Estimates, from a fitted model

ML-estimated bandgap [electron volts]:
RbLuS1.9Se0.1: 3.82
In₂TeS₂: 1.98
AgEu(CO₃)₂: 2.90
CuSeRhS₄: 0.80
Al2NiS4: 1.55
MgSe₀.₉S₀.₁: 4.32
SnSe₀.₉₆S₀.₀₄: 0.87
KNa2AsS4: 3.14
Ba₀.₉₂Pb₀.₀₈I₂: 4.21
Cd₀.₆₃₇₅Ba₀.₁₁₂₅In₂.₁Ag₀.₂Te₄: 0.88
Na₂PdCl₃.₈I₀.₂: 1.81
EuErTl0.6Cu0.4S3: 1.74
olivine-type Mg₂GeS₄: 3.17
K₃B₆Cl₀.₄Br₀.₆O₁₀: 6.68
ordered Al₀.₁In₀.₈Ga₀.₁Sb₀.₁P₀.₉: 1.38
La₀.₂₉Y₀.₇₁H₃: 2.32
Cu2Sn2.97Hf0.03Sb2S10: 1.09
BaCe₂CoSe₅: 1.05
Cl3Fe3O13Se3Si2: 2.39
Ca₂.₂Cd₀.₈PCl₃: 2.81
Rb₂AgBr₂Cl: 3.64
NaIn(W2O5)2: 1.19
Li₂Cd(SeO₃)₂: 4.88
CAg(PSe₃)₂: 1.93